Formula  Symmetry  Case  Functional  Site-exchange energy for two neighboring atoms [eV]
C20H18N4NiO6  P-1  H–N exchange defect, charge: 0  ML-r2SCAN meta-GGA  1.36
K5O2Br3  Pcca  K–Br exchange defect, charge: 0  ML-r2SCAN meta-GGA  2.61
CrVO3  R-3  Cr and V on each other's sites, charge: 0  ML-r2SCAN meta-GGA  0.95
GeVTe3  P-1  Te–V exchange defect, charge: 0  ML-r2SCAN meta-GGA  3.05
PdGeS3  C2/m  Ge–Pd exchange defect, charge: 0  ML-r²SCAN+rVV10  2.66
CrB-type ZrPt  -  Zr–Pt exchange defect, charge: 0  ML-r2SCAN meta-GGA  3.64
AlCuPdSr  R3m  Sr–Pd exchange defect, charge: 0  ML-r2SCAN meta-GGA  3.19
ScNbO4 (scandium orthoniobate)  Pnc2  Sc–Nb exchange defect, charge: 0  ML-r2SCAN meta-GGA  0.50
Tl4GeC4  P6_3mc  Tl–Ge exchange defect, charge: 0  ML-r2SCAN meta-GGA  2.14
Ti2WRh  P4/mmm  W and Ti on each other's sites, charge: 0  ML-r2SCAN meta-GGA  0.56
NiGe2 (nickel digermanide)  Cmce  Ge–Ni exchange defect, charge: 0  ML-r2SCAN meta-GGA  1.68
GeAlS3  R-3  Ge and Al on each other's sites, charge: 0  ML-r²SCAN+rVV10  1.96